Estimated by a model fitted to DFT

## YbIn(111) (Pm-3m)/RuO2(110) (P42/mnm) junction
estimated r²SCAN+rVV10 results
ideal work of separation: 3.09 J/m2